* N2Mg2Ge (R-3m): ML-DFT-r2SCAN formation enthalpy -0.56 eV per atom
* Gd2HgS4 (I-42d): ML-r²SCAN and PBEsol+U high-frequency dielectric constant 9.0
* Tl2Cu(H2P2O7)2·2H2O (P-1): ML-r²SCAN+U hole mass 18.0 m0
* LaBaO2 (P4/mmm), neutral O vacancy, O-rich: ML-r²SCAN+U defect formation enthalpy ΔH_f 6.90 eV
* (111)-oriented AuAg3CuCa2Ba8 surface (Amm2): ML-DFT-r2SCAN workfunction 2.38 eV
* Ba2TlKI6 (P213): ML-r²SCAN+rVV10 formation enthalpy -1.69 eV per atom
* Sn3Mo/Al2O3: ML-DFT-r2SCAN (remark: a learned potential made the glass; this method failed a lab check) effective workfunction Φ_eff 4.28 eV
* Be2Te7I6 (Pnnm), Se on I's site: ML-r²SCAN+rVV10 with HSE06 band edges (remark: further charges may be stable) acceptor ionization energy (0/−1) 0.42 eV
* melt-quenched amorphous Si0.64Zr0.36O2: ML-r²SCAN+rVV10 (remark: a learned potential made the glass) modulus of elasticity 75 GPa
* Pd4AgI (C2/m): ML-DFT-r2SCAN shear modulus 21.2 GPa
* Nb2CaSbO8 (P1): ML-DFT-r2SCAN effective mass of electrons 3.1 m0
* tetragonal Zr3GeO8(001) covered by cubic Cu3TaS4(100): ML-r²SCAN+rVV10 with HSE06 band edges VBO (Cu3TaS4 relative to Zr3GeO8) 3.16 eV